Estimates for ideal, clean interfaces

HfO₂(110) (Pca2₁)/KMgF₃(100) (Pm-3m) / ML-r2SCAN+rVV10 / work per unit area to separate the interface into two free surfaces 1.34 J m⁻²
Co(100) (Fm-3m)/MoSi₂(110) (I4/mmm) / ML-r2SCAN+rVV10 / work per unit area to separate the interface into two free surfaces 4.25 J m⁻²
TiAl(110) (P4/mmm)/Zr₅Al₃C(10-10) (P6₃/mcm) / ML-r2SCAN+rVV10 / work per unit area to separate the interface into two free surfaces 3.21 J m⁻²
TlErS₂(0001) (R-3m)/YCuS₂(001) (Pnma) / ML-r2SCAN+rVV10 / work per unit area to separate the interface into two free surfaces 0.48 J m⁻²